Rough figures, taken from calculations and perturbed at random.

Property: migration barrier (within the (0 0 1) plane); system: interstitial platinum (Ptᵢ) diffusion in 4H-SiC (#186, neutral charge state); approximate DFT-r2SCAN value: 0.30 eV.
When Ga migration by the interstitial mechanism in InP (F-43m, zinc-blende, charge +1) is treated with approximate DFT-r2SCAN, the migration barrier (in all three dimensions) is 1.41 eV.
Density functional theory with approximate DFT-r2SCAN puts the migration barrier (in all three dimensions) for diffusion of the Li_Zn-V_Zn complex in zinc-blende ZnS (#216, 3- charge state) (remark: The guest and the vacancy have formal charges of one sign, so they may repel, and be kept together only by the definition) at 1.7 eV.
This section concerns interstitial zinc (Znᵢ) diffusion in θ-Al₂O₃ (#12, neutral charge state), whose migration barrier (along [0 1 0]) in approximate DFT-r2SCAN is about 0.0 eV.
Question: For diffusion of the O_F-V_F complex in orthorhombic YF₃ (#62, neutral charge state), what is the migration barrier (in all three dimensions) in approximate DFT-HSE06? Answer: 0.22 eV.
When Ga migration by the vacancy mechanism in ZnTe (F-43m, zinc-blende, on Zn's site, paired with a vacancy of Zn, charge -1) is treated with approximate DFT-HSE06, the migration barrier (in all three dimensions) is 1.76 eV.
Evaluating the migration barrier (in all three dimensions) for diffusion of the Ti_Al-V_Al complex in zinc-blende AlAs (#216, 2- charge state) with approximate DFT-r2SCAN gives 1.6 eV.
Question: For interstitial lanthanum (Laᵢ) diffusion in zinc-blende GaSb (#216, 3+ charge state), what is the migration barrier (in all three dimensions) in approximate DFT-HSE06? Answer: about 1.74 eV.
In approximate DFT-HSE06, the migration barrier (along [0 0 1]) associated with interstitial helium (Heᵢ) diffusion in wurtzite ZnO (#186, neutral charge state) is 0.94 eV.
For reference, the approximate DFT-r2SCAN migration barrier (in all three dimensions) for interstitial tungsten (Wᵢ) diffusion in zinc-blende BN (#216, 2+ charge state) is about 2.3 eV.
